* Ca2Mg11Ge6Pd4Pt6 in P3m1: ML-r²SCAN predicted bandgap 0.00 eV
* Ca3Zn4P2 in P212121: ML-r²SCAN predicted bandgap 0.00 eV
* RuRhAuSb in F-43m: ML-r²SCAN predicted bandgap 0.00 eV
* YSi5Ni5 in Aem2: ML-r²SCAN predicted bandgap 0.00 eV